Estimated by a model fitted to DFT

surrogate r2SCAN+rVV10 run on Ge2Sb2Te5 (0001) on top of GdVO4 (100) finished: work of separation = 0.3 J/m²
surrogate r2SCAN+rVV10 run on rutile-type SnO2 (100) covered by Ag (001) (remark: this method failed a lab check: a work of adhesion's change between two substrates) finished: work of separation = 0.99 J/m²
surrogate r2SCAN+rVV10 run on Cu3Ge (100) on top of CoSn (0001) finished: work of separation = 3.5 J/m²
surrogate r2SCAN+rVV10 run on I41/amd Sn(100) on Cmcm Hf3AlN(001) finished: work of separation = 2.43 J/m²
surrogate r2SCAN+rVV10 run on Rh2P (100) on top of AlSb (110) (remark: this method failed a lab check: work of separation) finished: work of separation = 3.29 J/m²
surrogate r2SCAN+rVV10 run on ZnGa2O4 (100) on top of MgS (100) finished: work of separation = 1.18 J/m²
surrogate r2SCAN+rVV10 run on Tm (10-10) on top of Nb2AlC (0001) finished: work of separation = 3.48 J/m²
surrogate r2SCAN+rVV10 run on BaPdS2 (110) on top of OsAs2 (010) finished: work of separation = 0.77 J/m²
surrogate r2SCAN+rVV10 run on V3Sb (100) on top of YRh2 (100) finished: work of separation = 4.02 J/m²
surrogate r2SCAN+rVV10 run on Ga4GeO8 (001) on top of Gd3BiO3 (100) finished: work of separation = 1.37 J/m²
surrogate r2SCAN+rVV10 run on ZrC (100) on top of SrSb2O6 (10-12) (remark: this method failed a lab check: work of separation) finished: work of separation = 1.57 J/m²
surrogate r2SCAN+rVV10 run on CoGe (110) on top of CoPt (101) finished: work of separation = 3.22 J/m²
surrogate r2SCAN+rVV10 run on F-43m GaSb(111)A on F-43m InP(111)A finished: work of separation = 1.73 J/m²
surrogate r2SCAN+rVV10 run on Ca (110) on top of TaN (10-11) [P-6m2] finished: work of separation = 2.02 J/m²
surrogate r2SCAN+rVV10 run on SnSe (010) [Cmcm] on top of TlBiS2 (0001) finished: work of separation = 0.28 J/m²
surrogate r2SCAN+rVV10 run on InN (10-10) on top of Rb2Te (110) finished: work of separation = 0.97 J/m²
surrogate r2SCAN+rVV10 run on WSi2 (101) on top of Ba2ZrO4 (001) (remark: this method failed a lab check: work of separation) finished: work of separation = 1.38 J/m²
surrogate r2SCAN+rVV10 run on Pm-3m Ni3Ge(100) on Fd-3m LaNi2(110) finished: work of separation = 3.89 J/m²
surrogate r2SCAN+rVV10 run on ZnGeP2 (100) on top of Ca3Ti2O7 (100) finished: work of separation = 1.1 J/m²
surrogate r2SCAN+rVV10 run on InP (111)A on top of RuAl2 (001) finished: work of separation = 1.78 J/m²
surrogate r2SCAN+rVV10 run on FeRh (111) on top of ZnO (0001)A (remark: this method failed a lab check: work of separation) finished: work of separation = 3.13 J/m²
surrogate r2SCAN+rVV10 run on MgB2 (0001) on top of 6H SiC (0001)B (remark: this method failed a lab check: work of separation) finished: work of separation = 4.19 J/m²
surrogate r2SCAN+rVV10 run on P-6m2 ZrTe(10-10) on I-4 Cu2ZnSnS4(001) (remark: this method failed a lab check: work of separation) finished: work of separation = 0.63 J/m²
surrogate r2SCAN+rVV10 run on CdZnTe2 (100) [zincblende (110)] on top of Cu2CdSiTe4 (001) finished: work of separation = 0.33 J/m²